crystal & space group & system & method & result \\
\hline
rubidium ferrite (RbFeO$_{2}$) & Pna2$_{1}$, #33 & - & ML-r2SCAN+U & phonon free energy at 200 K 32 meV per atom \\
sodium zinc antimonide (NaZnSb) & Pnma, #62 & - & ML-r2SCAN+rVV10 & single-crystal elastic constant C12 17 GPa \\
SnNbO$_{4}$ & Cm, #8 & point defect Al$_{i}$ & ML-r2SCAN, against HSE06's band edges & deepest defect transition level, from the nearer of the VBM and CBM 0.5 eV \\
ordered Cd$_{0.875}$Zn$_{0.125}$Te & F$\bar{4}$3m, #216 & point defect Co$_{i}$ & ML-r2SCAN+rVV10, against HSE06's band edges & deepest defect transition level, from the nearer of the VBM and CBM 0.42 eV \\